These calculated values have been blurred a little, so none is exact

* monoclinic HfO2 (P21/c), Li interstitial beside Sr on the Hf site: approximate HSE06 (remark: the host may rearrange around Sr_Hf–Li_i(+1)) position of the +1/-1 level above the VBM 0.68 eV